- CsZnIn2P3 [Ama2], Cs monovacancy: ML-r2SCAN with HSE06 band edges (remark: further charges may be stable) (+/0) CTL above the VBM 0.01 eV
- Lu2ZrBeAl2O9 [P63/mmc], Ti on the Al site: ML-hybrid DFT (HSE06) (remark: further charges may be stable) (+/0) CTL above the VBM 3.83 eV
- Mg11Zn22PbSe2S32 [P-4], Al on Mg's site: ML-r2SCAN with HSE06 band edges (remark: further charges may be stable) (+/0) CTL above the VBM 2.22 eV
- SSe [P1], As on the Se site: ML-hybrid DFT (HSE06) (remark: further charges may be stable) (+/0) CTL above the VBM 0.26 eV